ML-r2SCAN gives monoclinic Lu2MgTiO6 (P21/c) a mean longitudinal polar phonon of 72.2 meV.
ML-r2SCAN predicts that rhombohedral ErIn3(BO3)4 (R32) has a highest polar longitudinal frequency of 1415 cm-1.
ML-HSE06 gives orthorhombic NbPO5 (Cmcm) a volume of 13.0 Å³ per atom.
ML-r2SCAN predicts that monoclinic Pd5Ni2Bi2 (C2/m) has a cohesive energy with spin-orbit coupling of 3.76 eV/atom.
ML-r2SCAN+rVV10 predicts that trigonal Sc5Sn4Te3Se4 (P-3m1) has a permittivity at 633 nm (ε2) of 12.9.
ML-r2SCAN shifted to the HSE06 gap with spin–orbit coupling gives Mg3SbP (P21/m) an efficiency of an ideal solar cell 0.5 μm thick by direct absorption of 16.6 %.
ML-r2SCAN with spin–orbit coupling predicts that monoclinic N9H8ClIOSe (P21) has a conduction spin splitting of 3.1 meV.
ML-r2SCAN predicts that trigonal ScIr2Ga2Sn (P-3m1) has a highest plasma frequency of 5.86 eV.